{"formula": "diniobium pentoxide", "sg": "C2/m, monoclinic", "case": "Co at the Nb position, growth conditions most conducive to defect formation", "xc": "ML-r2SCAN with HSE06 band edges", "remark": "further charges may be stable", "energy of defect formation with the Fermi level at the gap centre [eV]": 2.2}
{"formula": "ZnSiTe3", "sg": "P21/c", "xc": "an ML model of an optimally tuned hybrid with spin-orbit coupling", "estimated bandgap energy [eV]": 1.9}